Surrogate-model predictions

Task: estimate the surrogate HSE06 result for the Li-Nb pair (Li_i–Nb_Hf) in monoclinic hafnium oxide [P21/c].
Answer: pairing energy for (Nb_Hf–Li_i) (q = -2) from Nb_Hf (q = -1) + Li_i (q = -1) (positive = bound) 0.12 eV

Task: estimate the ML-estimated HSE06 result for the S-Be pair (S_O–Be_Hf) in hafnon (hafnium silicate) (remark: shallow levels aren't counted).
Answer: (+2/0) level relative to the valence band maximum 1.9 eV

Q: What does estimated HSE06 give for the Ni-C pair (Ni_i–C_Si) in 4H-silicon carbide?
A: The pairing energy for E_F = E_v + E_g/2 (positive = bound) is 1.02 eV.

Task: estimate the ML-predicted HSE06 result for Nb on Zn's site next to interstitial Ni in wurtzite ZnO [P63mc].
Answer: pairing energy for (Nb_Zn–Ni_i) (q = 0) from Nb_Zn (q = +1) + Ni_i (q = 0) + e⁻ (positive = bound) 0.26 eV

Q: What does ML-predicted r2SCAN give for Mn_i migration in aluminum nitride (AlN) (charge state 0)?
A: The migration barrier is 1.23 eV.

Q: What does ML-HSE06 give for the H-Lu pair (H_i–Lu_Si) in zircon-type ZrSiO4 (remark: shallow levels aren't counted)?
A: The (+2/+1) level's depth below the conduction band minimum is 6.16 eV.

Task: estimate the ML-predicted HSE06 result for F on C's site next to N on C's site in C [Fd-3m] (remark: shallow levels aren't counted).
Answer: (-1/-2) level relative to the valence band maximum 4.84 eV

Q: What does ML-HSE06 give for As_i migration in θ-alumina [C2/m] (charge state +5)?
A: The migration barrier is 2.2 eV.

Task: estimate the ML-predicted HSE06 result for the Re-La pair (Re_Zn–La_In) in IGZO (InGaZnO4) [P2/m] (ordered alloy phase) (remark: shallow levels aren't counted).
Answer: (+4/+3) level relative to the valence band maximum 0.95 eV

Task: estimate the ML-predicted HSE06 result for the Ti-Ga pair (Ti_Cd–Ga_Cd) in cadmium telluride (CdTe).
Answer: pairing energy for p-type limit, E_F = E_v (positive = bound) -0.45 eV

Task: estimate the ML-HSE06 result for the Sc-Al pair (Sc_B–Al_B) in zinc-blende boron nitride.
Answer: pairing energy for (Al_B–Sc_B) (q = 0) from Al_B (q = 0) + Sc_B (q = 0) (positive = bound) -0.28 eV

Task: estimate the ML-estimated HSE06 result for the Sb-As pair (Sb_Ga–As_Ga) in gallium arsenide (GaAs) (remark: shallow levels aren't counted).
Answer: (+3/+2) level relative to the valence band maximum 0.15 eV